Estimates, from a fitted model

Table. ML-estimated formation enthalpy [eV/atom].
Ba2Zn = -0.15
Ca2MgN2 = -0.94
Ti3Sn = -0.38
Nb2.6Bi1.4 = -0.05
Zr2Cd4SiO10 = -2.53
GdNbSn3 = -0.51
Zr2MnZn3 = -0.33
TaAg3Se4 = -0.45